aluminum nitride (10-10) deposited on aluminum tantalate (001) by ML-r²SCAN+rVV10 with HSE06 band edges → barrier height for holes going from AlN to AlTaO4 1.72 eV
barium antimonate (11-20) deposited on cubic hafnium oxide (110) by ML-r²SCAN+rVV10 with HSE06 band edges → barrier height for holes going from BaSb2O6 to HfO2 -0.96 eV
sodium fluoride (100) deposited on indium monoselenide (0001) (P63/mmc) by ML-r²SCAN+rVV10 with HSE06 band edges → barrier height for holes going from NaF to InSe -2.85 eV
zirconium trisulfide (001) deposited on zinc germanium arsenide (100) by ML-r²SCAN+rVV10 with HSE06 band edges → barrier height for holes going from ZrS3 to ZnGeAs2 -1.53 eV